Neural-network predictions for real and hypothetical materials (not simulated directly)

- amorphous Fe75Ta8B10Ni7: ML-DFT-r2SCAN (remark: a learned potential made the glass) density ρ 8.77 g/cc
- tetragonal Ca₂InOY [No. 107]: ML-DFT-r2SCAN plasma frequency ωp 1.25 eV